Estimates for ideal, clean interfaces

ML-r²SCAN+rVV10 predicts that P42/nmc ZrO2(001) on P4/nmm LaOBr(001) has a work of separation of 0.29 J m⁻². ML-r²SCAN+rVV10 gives P63/mmc Ru(10-10) on Pmc21 ScAlN2(010) [wurtzite (10-10)] (remark: this method failed a lab check: work of separation) a work of separation of 2.75 J m⁻². ML-r²SCAN+rVV10 predicts that the orthorhombic YGe3 (010)/hexagonal YSi2 (10-10) interface has a work of separation of 2.16 J m⁻². ML-r²SCAN+rVV10 predicts that the orthorhombic TaB (010)/cubic BN (110) interface (remark: this method failed a lab check: work of separation) has a work of separation of 2.9 J m⁻². ML-r²SCAN+rVV10 predicts that the monoclinic TaAs2 (20-1)/rhombohedral MgCN2 (01-12) interface (remark: this method failed a lab check: work of separation) has a work of separation of 0.47 J m⁻². ML-r²SCAN+rVV10 predicts that Pm-3m YAg(100) on Fm-3m LuN(100) (remark: this method failed a lab check: work of separation) has a work of separation of 1.6 J m⁻². ML-r²SCAN+rVV10 gives Pmmn Ag3Sn(001) on Fm-3m La(100) a work of separation of 2.19 J m⁻². ML-r²SCAN+rVV10 gives the cubic GaP (111)B/orthorhombic Cu2MgSiSe4 (010) interface a work of separation of 0.83 J m⁻². ML-r²SCAN+rVV10 gives Im-3m Mo(110) on Pm-3m KMgF3(100) (remark: this method failed a lab check: work of separation) a work of separation of 0.56 J m⁻². ML-r²SCAN+rVV10 gives the trigonal Ti2O (10-10)/tetragonal Ca4Bi2O (001) interface (remark: this method failed a lab check: work of separation) a work of separation of 1.85 J m⁻². ML-r²SCAN+rVV10 gives the W (100) [Im-3m]/tetragonal CuBS2 (103) interface (remark: this method failed a lab check: work of separation) a work of separation of 2.87 J m⁻². ML-r²SCAN+rVV10 predicts that Fm-3m Rh(110) on I4/mmm NbPd3(112) has a work of separation of 4.35 J m⁻². ML-r²SCAN+rVV10 predicts that Mo(110) on PdSi(111) (MnP structure) (remark: this method has passed no lab check, and failed one on pairs that react) has a work of separation of 3.96 J m⁻². ML-r²SCAN+rVV10 gives the cubic HfRu (110)/orthorhombic NbB (001) interface a work of separation of 4.82 J m⁻². ML-r²SCAN+rVV10 gives the orthorhombic InGaN2 (010) [wurtzite (10-10)]/SiO2 (001) [I-42d] interface a work of separation of 1.66 J m⁻². ML-r²SCAN+rVV10 gives the cubic TiRu (110)/cubic C (111) interface (remark: this method failed a lab check: work of separation) a work of separation of 6.01 J m⁻². ML-r²SCAN+rVV10 predicts that the tetragonal PtS (112)/rhombohedral IrF3 (01-12) interface has a work of separation of 0.98 J m⁻². ML-r²SCAN+rVV10 predicts that the tetragonal Sr3Ti2O7 (001)/cubic CsF (100) interface has a work of separation of 0.31 J m⁻². ML-r²SCAN+rVV10 predicts that the cubic Ir (111)/orthorhombic RuB2 (100) interface has a work of separation of 4.71 J m⁻². ML-r²SCAN+rVV10 predicts that the monoclinic Bi2O3 (10-1)/cubic SrTiO3 (100) interface has a work of separation of 1 J m⁻². ML-r²SCAN+rVV10 gives Pm-3m BaMoO3(110) on R-3c Zr3O(0001) a work of separation of 3.24 J m⁻². ML-r²SCAN+rVV10 predicts that the cubic LuS (100)/orthorhombic Sb2Se3 (100) interface (remark: this method failed a lab check: work of separation) has a work of separation of 0.93 J m⁻². ML-r²SCAN+rVV10 predicts that the rhombohedral Mo3Te4 (10-11)/tetragonal LiOH (001) interface (remark: this method failed a lab check: work of separation) has a work of separation of 0.3 J m⁻². ML-r²SCAN+rVV10 predicts that P63/mmc Hf(10-11) on Pm-3m MgAu(100) has a work of separation of 3.4 J m⁻². ML-r²SCAN+rVV10 predicts that the cubic Pd3Sn (100)/rhombohedral Ba3As2O8 (01-15) interface (remark: this method failed a lab check: work of separation) has a work of separation of 1.01 J m⁻². ML-r²SCAN+rVV10 predicts that R-3c LaCuO3(01-12) on Fm-3m Ni(100) has a work of separation of 3.76 J m⁻². ML-r²SCAN+rVV10 predicts that R-3m RbDyS2(0001) on I4/mmm Bi2O2Se(112) has a work of separation of 0.42 J m⁻². ML-r²SCAN+rVV10 gives the hexagonal Mg (10-10)/cubic ErSb (100) interface a work of separation of 1.09 J m⁻². ML-r²SCAN+rVV10 gives the cubic Li2AgSb (110)/cubic NdPdBi (110) interface a work of separation of 1.67 J m⁻². ML-r²SCAN+rVV10 predicts that the monoclinic TaTe2 (20-1)/cubic Co (110) interface has a work of separation of 1.56 J m⁻². ML-r²SCAN+rVV10 predicts that the cubic BaNbO3 (100)/hexagonal LaSeF (10-14) interface (remark: this method failed a lab check: work of separation) has a work of separation of 1.22 J m⁻². ML-r²SCAN+rVV10 predicts that P-3m1 TiTe2(0001) on Pm-3m LaPd3(110) has a work of separation of 1.48 J m⁻².